Surrogate-model predictions

monoclinic HfO2, nearest-neighbour pair of one Cu atom in place of a host Hf atom and an interstitial H atom / surrogate HSE06 (remark: shallow levels aren't counted) / location of ε(-2/-4) above the valence band edge 4.99 eV